{"formula": "monoclinic Cd2Zn2TeSe3", "sg": "No. 5", "case": "As_Se center", "xc": "an ML model of the study of a defect (r²SCAN+rVV10, against HSE06's band edges)", "remark": "further charges may be stable", "mid-gap defect formation energy in the most favourable chemical-potential limit [eV]": 0.64}
{"formula": "In6OP2", "sg": "Pnnm", "xc": "ML-GGA-PBEsol", "electrical resistivity at 300 K [μΩ-cm]": 59}